# Approximate values from a learned model for materials that may not exist

rhombohedral ordered Al$_{0.5}$Ga$_{0.5}$P (No. 160), Al monovacancy, in the growth that favours it most by ML-r2SCAN with HSE06 band edges (remark: further charges may be stable) => formation energy ΔE$_f$ with the Fermi level at the center of the bandgap 3.42 eV
monoclinic GeO$_2$ (No. 15), O self-interstitial, in the growth that favours it most by ML-r2SCAN with HSE06 band edges (remark: further charges may be stable) => formation energy ΔE$_f$ with the Fermi level at the center of the bandgap 3.12 eV
cubic CdCa$_3$Te$_4$ (No. 215), In incorporated on the Cd sublattice, in the growth that favours it most by ML-r2SCAN with HSE06 band edges (remark: further charges may be stable) => formation energy ΔE$_f$ with the Fermi level at the center of the bandgap 0.29 eV
orthorhombic Cs$_3$Al$_8$As$_{12}$P$_3$ (No. 23), P on the Al site, in the growth that favours it most by ML-r2SCAN+rVV10 with HSE06 band edges (remark: further charges may be stable) => formation energy ΔE$_f$ with the Fermi level at the center of the bandgap 1.68 eV
antifluorite Mg$_2$C, H interstitial by an ML model of the study of a defect (r2SCAN, against HSE06's band edges) (remark: further charges may be stable) => ΔE$_f$ of the defect at midgap under optimal growth conditions for its formation 0.70 eV
InSiP3 (Pnma), O on P's site, in the growth that favours it most by ML-r2SCAN with HSE06 band edges (remark: further charges may be stable) => formation energy ΔE$_f$ with the Fermi level at the center of the bandgap 1.96 eV
monoclinic Zn$_4$V$_2$O$_9$ (No. 4), Cl incorporated on the O sublattice, in the growth that favours it most by ML-r2SCAN with HSE06 band edges (remark: further charges may be stable) => formation energy ΔE$_f$ with the Fermi level at the center of the bandgap 0.77 eV
monoclinic LiZnGaS$_3$ (No. 8), Zn on the Ga site, in the growth that favours it most by ML-r2SCAN with HSE06 band edges (remark: further charges may be stable) => formation energy ΔE$_f$ with the Fermi level at the center of the bandgap 0.00 eV
Sr3Ga3TaSi2O14 (P321), interstitial Cu by an ML model of the study of a defect (r2SCAN, against HSE06's band edges) (remark: further charges may be stable) => ΔE$_f$ of the defect at midgap under optimal growth conditions for its formation 1.94 eV
rhombohedral Pb$_2$AlTaO$_6$ (No. 146), Y incorporated on the Pb sublattice by an ML model of the study of a defect (r2SCAN, against HSE06's band edges) (remark: further charges may be stable) => ΔE$_f$ of the defect at midgap under optimal growth conditions for its formation 0.65 eV
tetragonal CuGa$_2$AsS$_2$ (No. 119), Co incorporated on the Cu sublattice, in the growth that favours it most by ML-r2SCAN+rVV10 with HSE06 band edges (remark: further charges may be stable) => formation energy ΔE$_f$ with the Fermi level at the center of the bandgap 0.25 eV
Tl2Se2O7 (P1), interstitial O, in the growth that favours it most by ML-r2SCAN with HSE06 band edges (remark: further charges may be stable) => formation energy ΔE$_f$ with the Fermi level at the center of the bandgap 0.72 eV
orthorhombic PbCuScTe$_3$ (No. 63), Al incorporated on the Te sublattice, in the growth that favours it most by ML-r2SCAN with HSE06 band edges (remark: further charges may be stable) => formation energy ΔE$_f$ with the Fermi level at the center of the bandgap 2.62 eV
orthorhombic ordered W$_{0.5}$Mo$_{0.5}$O$_3$ (No. 38), Nb incorporated on the Mo sublattice by an ML model of the study of a defect (r2SCAN, against HSE06's band edges) (remark: further charges may be stable) => ΔE$_f$ of the defect at midgap under optimal growth conditions for its formation 1.94 eV
hexagonal BaMg$_3$O$_4$ (No. 194), Ba monovacancy, in the growth that favours it most by ML-r2SCAN with HSE06 band edges (remark: further charges may be stable) => formation energy ΔE$_f$ with the Fermi level at the center of the bandgap -0.17 eV
Ga3AlN4 (P-43m), C on N's site, in the growth that favours it most by ML-r2SCAN with HSE06 band edges (remark: further charges may be stable) => formation energy ΔE$_f$ with the Fermi level at the center of the bandgap 2.40 eV